# Properties predicted by machine learning for known or invented materials

ML-r2SCAN+rVV10 run on monoclinic Ga2ORuS2(20-1) surface in #4 finished: IP = 5.3 eV
ML-DFT-r2SCAN run on orthorhombic GeK4Se4(100) surface in #62 finished: IP = 4.1 eV